Machine-learning estimates, not calculations

We ran estimated r2SCAN+rVV10 on I4/mmm MoSi$_2$(001) on R$\bar{3}$m Sb(0001) and found that its work of separation (WoS) is 0.84 J/m^2.
We ran estimated r2SCAN+rVV10 on Pm$\bar{3}$m PrMg(110) on P4$_2$/mnm Ti$_2$N(111) and found that its work of separation (WoS) is 2.43 J/m^2.
We ran estimated r2SCAN+rVV10 on I4/mcm W$_2$B(101) on Fm$\bar{3}$m ZrN(100) and found that its work of separation (WoS) is 3.33 J/m^2.
We ran estimated r2SCAN+rVV10 on Pm-3m TiRu(100) on P21/c Ba2TiO4(001) (remark: this method failed a lab check: work of separation) and found that its work of separation (WoS) is 1.34 J/m^2.
When a ZrC(100)/BaSnF₆(01-12) junction is calculated with estimated r2SCAN+rVV10 (remark: this method failed a lab check: work of separation), the work of separation (WoS) is 0.93 J/m^2.
We ran estimated r2SCAN+rVV10 on P2$_1$/c MoO$_2$(10$\bar{1}$) on P6$_3$/mmc C(0001) and found that its work of separation (WoS) is 0.44 J/m^2.
When R$\bar{3}$m Pt$_3$Te$_4$(0001) on I$\bar{4}$2d ZnGeAs$_2$(110) is calculated with estimated r2SCAN+rVV10 (remark: this method failed a lab check: work of separation), the work of separation (WoS) is 0.35 J/m^2.
When Fm$\bar{3}$m Cs$_2$SnCl$_6$(110) on P4$_2$/nmc ZrO$_2$(100) is calculated with estimated r2SCAN+rVV10, the work of separation (WoS) is 0.36 J/m^2.